Mg2Cu2MoF20 in P-1 by ML-r²SCAN+U+rVV10 => magnetization M 0.001 μ_B/atom